Predictions of a model fitted to DFT for known or invented materials

* Hg₂InAlTe₅ (space group Cmc2₁, No. 36): ML-r²SCAN+rVV10 hole effective mass 0.61 m0
* Sr3In2P4 (space group C2/c): ML-r²SCAN+rVV10 hole effective mass 0.40 m0